Rough figures, taken from calculations and perturbed at random

approximate HSE06 gives the N–Ti complex (N_O–Ti_Hf) in polar orthorhombic hafnium dioxide in Pca21 (remark: some electrons of N_O–Ti_Hf(-6) may be the host's own; N_O–Ti_Hf(-6) may not be converged) a trap level Et − Ev (−5/−6) of 5.89 eV. approximate HSE06 gives the C–Zr complex (C_Al–Zr_Al) in alpha-aluminium oxide in R-3c (remark: C_Al–Zr_Al(-3) has rearranged away from the named sites; the host may rearrange around C_Al–Zr_Al(-3); the host may rearrange around C_Al(-3)) an E_bind (C_Al^-3 + Zr_Al^0 ⇌ (C_Al–Zr_Al)^-3, energy released on pairing) of 3.09 eV.